Machine-learning estimates, not calculations

Crystal & Method & W_sep [J/m²] \\
\hline
cubic RuGe (110)/trigonal SiO2 (01-11) interface & estimated r²SCAN+rVV10 & 1.23 \\
P42/mnm TiO2(100) on P-31m BaSb2O6(11-20) & estimated r²SCAN+rVV10 & 1.04 \\